* ordered Hf<sub>0.5</sub>Ti<sub>0.5</sub>GaCu<sub>2</sub> in #225, neutral Cu vacancy, Cu-rich: ML-r2SCAN defect formation enthalpy ΔH<sub>f</sub> 0.34 eV
* PtO2 in P-3m1, neutral Pt vacancy, Pt-rich: ML-r2SCAN+rVV10 defect formation enthalpy ΔH<sub>f</sub> 5.64 eV
* In<sub>2</sub>NbO<sub>3</sub> (indium niobium oxide) in #2, neutral O vacancy, O-rich: ML-r2SCAN defect formation enthalpy ΔH<sub>f</sub> 4.80 eV
* Sr(SAsN)<sub>2</sub> in #15, neutral S vacancy, S-rich: ML-r2SCAN defect formation enthalpy ΔH<sub>f</sub> 1.01 eV
* ZnMoO4 in C2/m, neutral O vacancy, O-rich: ML-r2SCANh defect formation enthalpy ΔH<sub>f</sub> 4.38 eV
* La5AsSe4 in I4/mmm, neutral Se vacancy, Se-rich: ML-r2SCAN+rVV10 defect formation enthalpy ΔH<sub>f</sub> 4.97 eV
* ScNbO<sub>4</sub> (scandium niobium oxide) in #65, neutral O vacancy, O-rich: ML-r2SCAN+rVV10 defect formation enthalpy ΔH<sub>f</sub> 6.05 eV
* Pa<sub>3</sub>O<sub>8</sub> (protactinium oxide) in #189, neutral O vacancy, O-rich: ML-r2SCAN defect formation enthalpy ΔH<sub>f</sub> 0.07 eV
* Ba<sub>2</sub>Zr<sub>6</sub>O<sub>13</sub> (barium zirconium oxide) in #12, neutral O vacancy, O-rich: ML-r2SCAN defect formation enthalpy ΔH<sub>f</sub> 6.28 eV
* RhRu<sub>2</sub>Si<sub>3</sub> (rhodium ruthenium silicide) in #62, neutral Rh vacancy, Rh-rich: ML-r2SCAN defect formation enthalpy ΔH<sub>f</sub> 2.43 eV
* Ba<sub>2</sub>Ru<sub>3</sub>Ge<sub>5</sub> (barium ruthenium germanide) in #72, neutral Ba vacancy, Ba-rich: ML-r2SCAN defect formation enthalpy ΔH<sub>f</sub> 3.28 eV
* Co<sub>6</sub>CN<sub>5</sub> in #12, neutral N vacancy, N-rich: ML-r2SCAN defect formation enthalpy ΔH<sub>f</sub> 0.09 eV
* CaMgW<sub>6</sub>S<sub>8</sub> (calcium magnesium tungsten sulfide) in #1, neutral S vacancy, S-rich: ML-r2SCAN+rVV10 defect formation enthalpy ΔH<sub>f</sub> 3.65 eV
* LiNbN<sub>2</sub> (lithium niobium nitride) in #62, neutral N vacancy, N-rich: ML-r2SCAN defect formation enthalpy ΔH<sub>f</sub> 2.60 eV
* CoS in P42/m, neutral Co vacancy, Co-rich: ML-r2SCAN defect formation enthalpy ΔH<sub>f</sub> 1.21 eV
* H<sub>13</sub>Cu<sub>3</sub>N<sub>12</sub> in #174, neutral N vacancy, N-rich: ML-r2SCAN defect formation enthalpy ΔH<sub>f</sub> -0.17 eV
* ZnZrO3 in R3c, neutral Zr vacancy, Zr-rich: ML-r2SCAN defect formation enthalpy ΔH<sub>f</sub> 15.12 eV
* CdInAlTe<sub>4</sub> (cadmium indium aluminum telluride) in #82, neutral Te vacancy, Te-rich: ML-r2SCAN defect formation enthalpy ΔH<sub>f</sub> 2.25 eV
* CaGa<sub>4</sub>N<sub>5</sub> (calcium gallium nitride) in #12, neutral N vacancy, N-rich: ML-r2SCAN defect formation enthalpy ΔH<sub>f</sub> -0.65 eV
* Tb<sub>3</sub>GdH<sub>8</sub>Cl<sub>4</sub>O<sub>8</sub> in #15, neutral O vacancy, O-rich: ML-r2SCAN defect formation enthalpy ΔH<sub>f</sub> 4.15 eV
* ThGeTe in #129, neutral Te vacancy, Te-rich: ML-r2SCAN defect formation enthalpy ΔH<sub>f</sub> 3.14 eV
* La₂FeRuAs₂O₂ in P4̄m2, tetragonal, point defect V_O×, O-rich: ML-r2SCAN defect formation enthalpy ΔH<sub>f</sub> 5.91 eV
* Ca<sub>4</sub>Ge<sub>2</sub>As<sub>2</sub>S<sub>3</sub> in #166, neutral S vacancy, S-rich: ML-r2SCAN defect formation enthalpy ΔH<sub>f</sub> 4.90 eV
* Ga<sub>6</sub>S<sub>7</sub> (gallium sulfide) in #11, neutral Ga vacancy, Ga-rich: ML-r2SCAN+rVV10 defect formation enthalpy ΔH<sub>f</sub> 0.08 eV